Surrogate-model predictions

We ran ML-HSE on a pair made of a Fe interstitial defect and substitutional F in Si (remark: shallow levels aren't counted) and found that its donor level (+1/0) below E_c is 0.63 eV.

When N on O's site next to interstitial F in rutile SnO2 in P42/mnm is calculated with estimated HSE (remark: shallow levels aren't counted), the transition level (+1/-1) below E_c is 1.35 eV.

When a pair made of a Hf self-interstitial and a Be interstitial defect in monoclinic HfO2 in P21/c, No. 14 is calculated with ML-estimated HSE (remark: shallow levels aren't counted), the transition level (+6/+4) below E_c is 2.63 eV.

When La on Ti's site next to O on Ti's site in rutile TiO2 in P42/mnm is calculated with surrogate HSE (remark: shallow levels aren't counted), the double acceptor level (-1/-2) below E_c is 0.74 eV.

When a pair made of a Be interstitial defect and a Mg dopant on an Al site in alpha-Al2O3 is calculated with surrogate HSE (remark: shallow levels aren't counted), the transition level (+1/-1) below E_c is 1.7 eV.

We ran surrogate HSE on Li on Al's site next to Sn on Al's site in wurtzite AlN in P63mc (remark: shallow levels aren't counted) and found that its acceptor level (0/-1) below E_c is 4.26 eV.

When C on Zr's site next to Cu on Hf's site in HfZrO4 in Pc (an ordered alloy) is calculated with estimated HSE (remark: shallow levels aren't counted), the triple donor level (+3/+2) below E_c is 5.16 eV.

We ran ML-estimated HSE on a pair made of a N self-interstitial and a Sb dopant on a Ga site in GaN (remark: shallow levels aren't counted) and found that its triple donor level (+3/+2) below E_c is 2.69 eV.